Machine-learning estimates, not calculations

When Pbcn AlTaO4(010) on Pnma Ca2Ge(100) is calculated with ML-estimated r2SCAN+rVV10, the work of separation per unit area is 1.4 J m-2. When rhombohedral Ti₈C₅(01-12) grown on orthorhombic PtGeSe(010) is calculated with ML-estimated r2SCAN+rVV10 (remark: this method failed a lab check: work of separation), the work of separation per unit area is 2.1 J m-2. When P6/mmm ScB2(10-11) on Fm-3m Li3Sb(100) is calculated with ML-estimated r2SCAN+rVV10 (remark: this method failed a lab check: work of separation), the work of separation per unit area is 1.8 J m-2. We ran ML-estimated r2SCAN+rVV10 on tetragonal NbPd₃(112) grown on cubic TiRu(111) and found that its work of separation per unit area is 4.1 J m-2. When P213 CoSi(110) on Pbcn Mo2C(101) is calculated with ML-estimated r2SCAN+rVV10, the work of separation per unit area is 3.7 J m-2. When I41/amd Sn(101) on I4/mcm CoSn2(110) is calculated with ML-estimated r2SCAN+rVV10, the work of separation per unit area is 1.6 J m-2. When cubic Co₂MnSi(111) grown on trigonal TiSe₂(0001) is calculated with ML-estimated r2SCAN+rVV10, the work of separation per unit area is 1.8 J m-2. We ran ML-estimated r2SCAN+rVV10 on rock-salt NaI(110) grown on rhombohedral SrCN₂(01-12) and found that its work of separation per unit area is 0.4 J m-2. When hexagonal TiB₂(0001) grown on orthorhombic CaTi₂O₄(010) is calculated with ML-estimated r2SCAN+rVV10, the work of separation per unit area is 4.3 J m-2. When P42/mnm RuO2(100) on Fm-3m Cu(111) is calculated with ML-estimated r2SCAN+rVV10, the work of separation per unit area is 2 J m-2. When tetragonal TiAl₃(001) grown on rhombohedral LaCuO₃(01-12) is calculated with ML-estimated r2SCAN+rVV10, the work of separation per unit area is 7.6 J m-2. We ran ML-estimated r2SCAN+rVV10 on bcc V(100) grown on hexagonal NbB₂(10-11) and found that its work of separation per unit area is 4.4 J m-2. We ran ML-estimated r2SCAN+rVV10 on rock-salt ThP(100) grown on tetragonal Ti₅Si₄(001) and found that its work of separation per unit area is 2 J m-2. We ran ML-estimated r2SCAN+rVV10 on P-3m1 BaMg2Bi2(0001) on I222 Ag2BaSnS4(100) and found that its work of separation per unit area is 0.5 J m-2. We ran ML-estimated r2SCAN+rVV10 on antiperovskite Ti₃AlN(111) grown on fcc Cu(111) and found that its work of separation per unit area is 3.7 J m-2. We ran ML-estimated r2SCAN+rVV10 on F-43m LiAlSi(110) on Pnma Sr3GeO(001) and found that its work of separation per unit area is 0.8 J m-2. We ran ML-estimated r2SCAN+rVV10 on orthorhombic RuP₂(010) grown on tetragonal CuGaSe₂(103) and found that its work of separation per unit area is 1.1 J m-2. We ran ML-estimated r2SCAN+rVV10 on tetragonal V₅Si₃(110) grown on cubic Na₂Se(111) (remark: this method failed a lab check: work of separation) and found that its work of separation per unit area is 0.8 J m-2. We ran ML-estimated r2SCAN+rVV10 on hexagonal Ru(0001) grown on hexagonal SrAg₅(0001) and found that its work of separation per unit area is 2.9 J m-2. We ran ML-estimated r2SCAN+rVV10 on Cu₃Au(111) on top of AlN(10−10) (remark: this method failed its lab check) and found that its interface separation energy is 2 J m-2. When Im-3m Li(100) on Im-3m W(110) is calculated with ML-estimated r2SCAN+rVV10, the work of separation per unit area is 2.4 J m-2. When Mn5Si3-type Y₅Si₃(10-10) grown on hcp Er(10-11) is calculated with ML-estimated r2SCAN+rVV10, the work of separation per unit area is 2.5 J m-2. We ran ML-estimated r2SCAN+rVV10 on P6322 Ni3N(0001) on P-3m1 NiTe2(0001) and found that its work of separation per unit area is 2.2 J m-2. When B20 PdGa(100) grown on tetragonal YB₄(001) is calculated with ML-estimated r2SCAN+rVV10, the work of separation per unit area is 2.8 J m-2. When rock-salt HoS(100) grown on orthorhombic Ir₂Si(100) is calculated with ML-estimated r2SCAN+rVV10, the work of separation per unit area is 3 J m-2. We ran ML-estimated r2SCAN+rVV10 on P63/mmc Be(0001) on R-3 CaSnF6(01-12) (remark: this method failed a lab check: work of separation) and found that its work of separation per unit area is 0.6 J m-2. When zinc-blende BeTe(110) grown on monoclinic In₆S₇(100) is calculated with ML-estimated r2SCAN+rVV10, the work of separation per unit area is 0.7 J m-2. We ran ML-estimated r2SCAN+rVV10 on Pm-3m NbRh3(110) on Fm-3m LiBr(110) (remark: this method failed a lab check: work of separation) and found that its work of separation per unit area is 1.1 J m-2. We ran ML-estimated r2SCAN+rVV10 on orthorhombic Zr₃AlN(001) grown on cubic HfN(100) and found that its work of separation per unit area is 2.6 J m-2. We ran ML-estimated r2SCAN+rVV10 on 1T-PtTe₂(0001) grown on antifluorite Be₂C(111) (remark: this method failed a lab check: work of separation) and found that its work of separation per unit area is 0.5 J m-2. We ran ML-estimated r2SCAN+rVV10 on hexagonal LaCu₂(0001) grown on delafossite PtCoO₂(0001) and found that its work of separation per unit area is 4.9 J m-2. When I4/m Ti5Te4(110) on P6/mmm SrAg5(10-10) is calculated with ML-estimated r2SCAN+rVV10, the work of separation per unit area is 1 J m-2.